Compound, Symmetry, System, Functional, Remark, Result
a-Mo70Si30, -, -, ML-r2SCAN, a learned potential made the glass, density 8.4 g/cm³
CuHfNi, Cmcm, (010) surface, ML-RPBE, -, adsorption energy of H by RPBE -0.5 eV